Rough figures, taken from calculations and perturbed at random.

The approximate HSE06 number for the E_seg (from bulk Ge) of Si0.5Ge0.5 on Ge(001) with a substitutional Te impurity (Ge or Si site) at the interface (1.55·10¹⁴ at./cm²) (remark: the alloy is an ordered stand-in) is about -0.21 eV.
Evaluating the E_b for neutral defects (> 0 is attractive) for Ca on Ga's site next to Zn on Ga's site in wurtzite GaN (P63mc) with approximate HSE06 gives about 0.8 eV.
Based on approximate r2SCAN (VASP, relaxed), the impurity segregation energy from the bulk for B_Si in the film at the a-Ti0.50(Si,Ge)0.50/Si0.5Ge0.5 interface (sample 4, site 4, neighbors: 3 Ti, 2 Ge, 2 Si) is estimated at about -0.6 eV.
When Si0.03125Ge0.96875/ZnS0.5Te0.5 on Ge(110) is treated with approximate HSE06+SOC, the E_v(first layer) - E_v(second layer) is about 1.08 eV.
The approximate r2SCAN+rVV10 with HSE06 band edges number for the E_c(film) - E_c(substrate) of HfO2(010) (Pbca) deposited on tetragonal CaWO4(001) is about 1.3 eV.
For the Sb-Zn pair (Sb(Si)–Zn(Si)) in diamond cubic Si, the minimum energy found with respect to the nearest pair for charge -1 and defect–defect distance 3.85 Å at the approximate r²SCAN level of theory is about 0.58 eV.
For a system consisting of Se in place of As or P at the interface of In0.5Ga0.5As on InP(001) (0.72×10¹⁴ per cm²), the approximate r²SCAN bulk-to-interface segregation energy ΔE_seg (In0.5Ga0.5As bulk reference) is about -0.07 eV.
The predicted Φ_Bp for hexagonal Ta2GaC(0001)/tetragonal MgGeAs2(110) (remark: this method failed a lab check: a barrier's change between two metals on one substrate), using approximate r2SCAN+rVV10 with HSE06 band edges, is 0.76 eV.
Within the approximate PBE0 approximation, the ε(2+/+) − E_v for a N self-interstitial (N(i)) in wurtzite AlN takes the value about 0.87 eV.
The entry for tetragonal ZrO2(100) deposited on rhombohedral ZnSnF6(01-12) records the approximate r2SCAN+rVV10 with HSE06 band edges E_v(film) - E_v(substrate) as about 4.94 eV.
